# Estimates from a network trained on simulations for possibly hypothetical materials (not calculations)

- monoclinic calcium lanthanum silicide (Ca3La2Si4) (C2/m): ML-r2SCAN inverse volume compressibility 52 GPa
- monoclinic strontium manganese oxide (Sr5MnO6) (C2/m), (10-1)-oriented surface: ML-r2SCAN+U offset of occupied surface levels above the VB edge 0.17 eV
- HfAs2O7 (P21): ML-r2SCAN estimated Eg^dir 4.9 eV
- monoclinic Y-Ir-Au compound Y4Ir3Au2 (C2/m): ML-r2SCAN ρ × λ (worst axis) 27 ×10⁻¹⁶ Ω m²